Surrogate-model predictions

compound	theory	W_sep [J/m²]
Ti(10-10)/NdGa2(10-12)	surrogate r2SCAN+rVV10	3.2